Estimated by a model fitted to DFT

Q: What does ML-predicted r2SCAN+rVV10 give for P63/mcm Sc5Ge3(10-11) on P21/m MoTe2(001)?
A: The work of separation (WoS) is 1.14 J m⁻².

Q: What does ML-predicted r2SCAN+rVV10 give for R-3c InF3(10-11) on I4/mmm Ba2ZrS4(001)?
A: The work of separation (WoS) is 1.33 J m⁻².

Q: What does ML-predicted r2SCAN+rVV10 give for ScF3(110) deposited on InGaP2(001) [zincblende (100)]?
A: The work of separation (WoS) is 0.46 J m⁻².

Task: estimate the ML-predicted r2SCAN+rVV10 result for the TiN(001)/baddeleyite-structured ZrO2(001) interface (remark: this method failed a lab check: a work of adhesion's change between two substrates).
Answer: interfacial cleavage energy 1.09 J m⁻²

Q: What does ML-predicted r2SCAN+rVV10 give for DyH2(110) deposited on HgIn(10-14)?
A: The work of separation (WoS) is 1.42 J m⁻².

Q: What does ML-predicted r2SCAN+rVV10 give for TiRu(111) deposited on LaSe(100)?
A: The work of separation (WoS) is 2.35 J m⁻².

Task: estimate the ML-predicted r2SCAN+rVV10 result for NbIr3(110) deposited on orthorhombic BaTiO3(010) (remark: this method failed a lab check: work of separation).
Answer: work of separation (WoS) 2.42 J m⁻²

Task: estimate the ML-predicted r2SCAN+rVV10 result for K2PtCl4(111) deposited on MgCN2(01-12).
Answer: work of separation (WoS) 0.34 J m⁻²

Task: estimate the ML-predicted r2SCAN+rVV10 result for SrPd5(10-10) deposited on MgSiAs2(110) (remark: this method failed a lab check: work of separation).
Answer: work of separation (WoS) 2.88 J m⁻²

Task: estimate the ML-predicted r2SCAN+rVV10 result for the K(110)/MgF2(110) interface (remark: this method failed a lab check: a work of adhesion's change between two substrates).
Answer: interfacial cleavage energy 0.43 J m⁻²

Task: estimate the ML-predicted r2SCAN+rVV10 result for Ni3C(01-12) deposited on Dy(10-11).
Answer: work of separation (WoS) 3.88 J m⁻²

Q: What does ML-predicted r2SCAN+rVV10 give for Hf3AlN(010) deposited on Se(10-10) (remark: this method failed a lab check: work of separation)?
A: The work of separation (WoS) is 4.35 J m⁻².

Q: What does ML-predicted r2SCAN+rVV10 give for the Pd(111)/LaOCl(001) interface (remark: this method failed a lab check: a work of adhesion's change between two substrates)?
A: The interfacial cleavage energy is 0.72 J m⁻².

Task: estimate the ML-predicted r2SCAN+rVV10 result for I4/mmm TiAl3(112) on Pm-3m NiAl(110).
Answer: work of separation (WoS) 2.98 J m⁻²

Task: estimate the ML-predicted r2SCAN+rVV10 result for hexagonal MoS2(0001) deposited on RbTbSe2(0001).
Answer: work of separation (WoS) 0.29 J m⁻²

Q: What does ML-predicted r2SCAN+rVV10 give for Pm-3m NdZn(110) on P63/mmc Ti2AlN(0001)?
A: The work of separation (WoS) is 3.03 J m⁻².